{"formula": "monoclinic ordered HfPtSn₀.₅Ge₀.₅", "sg": "Pm", "case": "(001) facet, from the bulk band edges", "xc": "ML-r2SCAN meta-GGA", "E_vac − E_VBM [eV]": 4.6}
{"formula": "orthorhombic Sc₂Ba₃P₄", "sg": "Pnma", "case": "(101) facet, from the bulk band edges", "xc": "ML-r2SCAN meta-GGA", "E_vac − E_VBM [eV]": 3.1}
{"formula": "tetragonal Ca₈As₅I", "sg": "I4̄", "case": "(100) facet, from the bulk band edges", "xc": "ML-HSE06 hybrid DFT", "E_vac − E_VBM [eV]": 4.0}
{"formula": "tetragonal TaTiFeO₆", "sg": "P4₂nm", "case": "(100) facet, from the bulk band edges", "xc": "ML-r2SCAN+U", "E_vac − E_VBM [eV]": 8.0}
{"formula": "tetragonal Mg₃CaGeN₄", "sg": "I4₁/a", "case": "(001) facet, from the bulk band edges", "xc": "ML-HSE06 hybrid DFT", "E_vac − E_VBM [eV]": 4.3}
{"formula": "Ba2BeN2", "sg": "I4/mmm", "case": "(101) surface, from the bulk band edges", "xc": "ML-r2SCAN meta-GGA", "E_vac − E_VBM [eV]": 1.7}
{"formula": "tetragonal CuNaCl₄", "sg": "I4/mcm", "case": "(100) facet, from the bulk band edges", "xc": "ML-r2SCAN meta-GGA", "E_vac − E_VBM [eV]": 7.7}
{"formula": "orthorhombic potassium fluoride", "sg": "Amm2", "case": "(001) facet, from the bulk band edges", "xc": "ML-HSE06 hybrid DFT", "E_vac − E_VBM [eV]": 7.3}
{"formula": "scheelite-type lanthanum orthoarsenate", "case": "(112) facet, from the bulk band edges", "xc": "ML-r2SCAN meta-GGA", "E_vac − E_VBM [eV]": 7.6}
{"formula": "tetragonal Al₂NiTe₄", "sg": "I4̄", "case": "(100) facet, from the bulk band edges", "xc": "ML-r2SCAN+rVV10", "E_vac − E_VBM [eV]": 5.4}
{"formula": "orthorhombic NpPbNa₂F₈", "sg": "Pmmm", "case": "(010) facet, from the bulk band edges", "xc": "ML-HSE06 hybrid DFT", "E_vac − E_VBM [eV]": 6.8}
{"formula": "orthorhombic Co₂BiYSe₅", "sg": "Fdd2", "case": "(111) facet, from the bulk band edges", "xc": "ML-r2SCAN+rVV10", "E_vac − E_VBM [eV]": 5.3}